Surrogate-model predictions

At the surrogate r2SCAN+rVV10 level, Hf(10-10)/PrCuS2(001) (remark: this method failed a lab check: work of separation) shows an ideal work of separation (W_sep) of 2.44 J m⁻².
At the surrogate r2SCAN+rVV10 level, Fm-3m Ag(100) on P-3m1 HfS2(0001) (remark: this method failed a lab check: work of separation) shows an ideal work of separation (W_sep) of 0.79 J m⁻².
At the surrogate r2SCAN+rVV10 level, Fm-3m NbC(100) on Fm-3m Mg2Sn(110) (remark: this method failed a lab check: work of separation) shows an ideal work of separation (W_sep) of 1.06 J m⁻².
At the surrogate r2SCAN+rVV10 level, ZrW2(110)/AgAlTe2(110) (remark: this method failed a lab check: work of separation) shows an ideal work of separation (W_sep) of 2.38 J m⁻².
At the surrogate r2SCAN+rVV10 level, hexagonal Si3N4(10-10)/CdAs2(110) shows an ideal work of separation (W_sep) of 0.82 J m⁻².
According to surrogate r2SCAN+rVV10, Cmcm NiB(111) on Fm-3m CaF2(110) (remark: this method failed a lab check: work of separation) has an ideal work of separation (W_sep) of 0.49 J m⁻².
At the surrogate r2SCAN+rVV10 level, P63/mmc AuSn(10-11) on P6/mmm AlB2(10-11) shows an ideal work of separation (W_sep) of 1.63 J m⁻².
At the surrogate r2SCAN+rVV10 level, SrRuO3(010)/SrPd2(100) shows an ideal work of separation (W_sep) of 2.68 J m⁻².
According to surrogate r2SCAN+rVV10, Mo2N(100)/CoGe2(201) has an ideal work of separation (W_sep) of 2.74 J m⁻².
According to surrogate r2SCAN+rVV10, Ca2Sn(001)/BeSe(100) has an ideal work of separation (W_sep) of 1.28 J m⁻².
According to surrogate r2SCAN+rVV10, bcc W(100)/cubic GeTe(100) (remark: this method failed a lab check: work of separation) has an ideal work of separation (W_sep) of 3.5 J m⁻².
According to surrogate r2SCAN+rVV10, P63/mmc NbSe2(0001) on I4/mcm CuAl2(101) has an ideal work of separation (W_sep) of 1.19 J m⁻².